# Machine-learning estimates

Within ML-r2SCAN with HSE06 band edges, an InP$_{3}$/AlN(0001) Schottky junction (remark: this method failed a lab check) is found to have an n-type barrier height of 2.2 eV.

Within ML-r²SCAN, rhombohedral Zr$_{7}$Mn$_{2}$Al$_{9}$Ni$_{3}$Pd (#166) is found to have an estimated E$_{gap}$ of 0.0 eV.

tetragonal SnGe$_{7}$Te$_{8}$Ru$_{4}$Pb$_{2}$Au$_{2}$ (#141) was studied in ML-HSE06, where its estimated E$_{gap}$ equals 0.2 eV.

Within ML-r2SCAN+rVV10, 1L-h-BN contacted by Ag(100) is found to have a W$_{ad}$ (unrelaxed) of 0.4 J m-2.

Within ML-r²SCAN, the neutral sulfur vacancy (V$_{S}$) in rhombohedral silver zinc tin sulfide Ag$_{2}$ZnSnS$_{4}$ (#148) (sulfur chemical potential at its upper limit) is found to have a formation enthalpy of 1.6 eV.

the β-Al$_{0.5}$In$_{0.25}$Ga$_{1.25}$O$_{3}$–β-AlGaO$_{3}$ heterointerface, coherently strained to (010)-oriented β-Al$_{0.75}$In$_{0.25}$GaO$_{3}$ was studied in an ML model of a dielectric-dependent hybrid+SOC (remark: this method failed a lab check), where its band offset CBM(second layer) − CBM(first layer) equals 0.9 eV.

Within ML-r2SCAN+rVV10, the tetragonal silver indium gallium selenide Ag$_{2}$InGaSe$_{4}$(211) surface (#82) is found to have a surface energy γ of 0.5 J m-2.

H vacancy in RbVO3·H2O (Pnma) was studied in ML-r2SCAN+rVV10 with HSE06 band edges (remark: further charges may be stable), where its transition level ε(1−/0) measured from the VBM equals 2.2 eV.

Ag2GaAlO2S2 (C2) was studied in ML-HSE06, where its estimated E$_{gap}$ equals 2.1 eV.

a-Te-Ga-S-Si (19 at.% Ga, 16 at.% S and 4 at.% Si, balance Te) was studied in ML-HSE06 (remark: a learned potential made the glass), where its estimated gap without tail states equals 1.4 eV.

Ce4PdSi3 (Amm2) was studied in ML-r²SCAN, where its enthalpy of formation equals -0.7 eV atom⁻¹.

Within ML-r2SCAN+rVV10 with HSE06 band edges, the oxygen vacancy (V$_{O}$) in orthorhombic AlOBr (#62) (Δμ at the growth limit of lowest defect ΔH$_{f}$) (remark: further charges may be stable) is found to have a ΔH$_{f}$ (E$_{F}$ = E$_{VBM}$ + E$_{g}$/2) of 1.3 eV.

Within an ML model of a dielectric-dependent hybrid+SOC, the β-Ga$_{2}$O$_{3}$–β-AlGaO$_{3}$ heterointerface, coherently strained to (001)-oriented β-Al$_{0.75}$In$_{0.5}$Ga$_{0.75}$O$_{3}$ (remark: this method failed a lab check) is found to have a band offset VBM(first layer) − VBM(second layer) of 0.1 eV.

Within an ML model of a dielectric-dependent hybrid+SOC, the LaGa$_{0.5}$Sc$_{0.5}$O$_{3}$–LaAl$_{0.5}$Sc$_{0.5}$O$_{3}$ heterointerface, coherently strained to (001)-oriented SrTiO$_{3}$ (remark: this method failed a lab check) is found to have a band offset VBM(first layer) − VBM(second layer) of 0.0 eV.

the trigonal Zn$_{2}$In$_{2}$Te$_{2}$S$_{3}$(0001) surface (#164) was studied in ML-r2SCAN+rVV10, where its VBM depth below vacuum equals 5.5 eV.

Within ML-r²SCAN, tetragonal Zr$_{5}$Zn$_{4}$Si$_{6}$Ag$_{4}$Sb$_{3}$As$_{12}$ (#121) is found to have an enthalpy of formation of -0.4 eV atom⁻¹.

Within ML-r2SCAN with HSE06 band edges, nitrogen on the oxygen site (N$_{O}$) in triclinic Li$_{4}$GeO$_{4}$ (#2) (remark: further charges may be stable) is found to have a transition level ε(0/1+) measured from the VBM of 1.5 eV.

Within ML-r²SCAN, a (112)-oriented surface of tetragonal PtAg$_{3}$ intermetallic (#139) is found to have a r2SCAN-calculated hydrogen adsorption energy ΔE_H of -0.5 eV.

Within ML-HSE06, a-Te-S-Sb-Si (30 at.% S, 13 at.% Sb and 9 at.% Si, balance Te) (remark: a learned potential made the glass) is found to have an estimated gap without tail states of 1.6 eV.

Within ML-r²SCAN, trigonal zirconium hafnium aluminum carbide Zr$_{3}$HfAl$_{2}$C$_{2}$ (#156) is found to have a plasma energy ħω_p of 3.8 eV.

K in Co at 900 K was studied in ML-r²SCAN, where its GB segregation free energy equals -1.8 eV.

Ca-Ta-Ti amorphous alloy (16 at.% Ta and 13 at.% Ti, balance Ca) was studied in ML-r²SCAN (remark: a learned potential made the glass; the modulus is about 15% above a fully relaxed glass's), where its E-modulus equals 22 GPa.

Within ML-r²SCAN, the orthorhombic Al$_{2}$FeC$_{2}$Se$_{2}$N$_{4}$(100) surface (#41) is found to have a surface energy γ of 0.4 J m-2.

monoclinic Ca$_{2}$Ni$_{3}$Al$_{9}$ intermetallic (#15) was studied in ML-r²SCAN, where its enthalpy of formation equals -0.5 eV atom⁻¹.